ML estimates for materials that may not exist (not calculations).

When Au₇Ga₃ (C2/m, no. 12) is calculated with ML-DFT-r2SCAN, the max. phonon frequency is 189 cm-1.
We ran ML-DFT-r2SCAN on GdGe₂₆Si₂₆Sb (R3m, no. 160) and found that its max. phonon frequency is 439 cm-1.
When La₃FeAlS₇ (P6₃, no. 173) is calculated with ML-DFT-r2SCAN, the max. phonon frequency is 484 cm-1.
We ran ML-DFT-r2SCAN on Cs₃IrH₆ (Fm3̄m, no. 225) and found that its max. phonon frequency is 1881 cm-1.
When SrTiSi₃O₉ (P6̄c2, no. 188) is calculated with ML-DFT-r2SCAN, the max. phonon frequency is 1148 cm-1.
When LaPt3 (Fdd2) is calculated with ML-DFT-r2SCAN, the max. phonon frequency is 183 cm-1.
When Hf₂TiF₁₂ (P4₂/m, no. 84) is calculated with ML-DFT-r2SCAN, the max. phonon frequency is 734 cm-1.
We ran ML-DFT-r2SCAN on Sm₂SiO₄Se (Pbcm, no. 57) and found that its max. phonon frequency is 1005 cm-1.
When PbTe3 (P1) is calculated with ML-r²SCAN+rVV10, the max. phonon frequency is 155 cm-1.
When caesium cyanate (CsOCN) (Pnma, no. 62) is calculated with ML-r²SCAN+rVV10, the max. phonon frequency is 2270 cm-1.
When BaHfCu₄Ni₃O₈ (Pca2₁, no. 29) is calculated with ML-DFT-r2SCAN, the max. phonon frequency is 742 cm-1.
We ran ML-r²SCAN+U on Cs2NaVF6 (C2/m) and found that its max. phonon frequency is 554 cm-1.